an ML model of a dielectric-dependent hybrid+SOC gives PbTiO3/Sr0.5Pb0.5HfO3, pseudomorphic on SrTiO3(001) (remark: this method failed a lab check) a valence band discontinuity ΔEv (positive if higher in PbTiO3) of 0.21 eV.

an ML model of a dielectric-dependent hybrid+SOC gives KNbO3/CaZr0.75Hf0.25O3, pseudomorphic on YScO3(001) (remark: this method failed a lab check) a valence band discontinuity ΔEv (positive if higher in KNbO3) of 0.40 eV.

an ML model of a dielectric-dependent hybrid+SOC gives BaHf0.25Ti0.75O3/Sr0.5Pb0.5SnO3, pseudomorphic on LaYO3(001) (remark: this method failed a lab check) a valence band discontinuity ΔEv (positive if higher in BaHf0.25Ti0.75O3) of -0.10 eV.

an ML model of a dielectric-dependent hybrid+SOC predicts that SrHfO3/YLuO3, pseudomorphic on BaHf0.75Ti0.25O3(001) (remark: this method failed a lab check) has a valence band discontinuity ΔEv (positive if higher in SrHfO3) of -0.89 eV.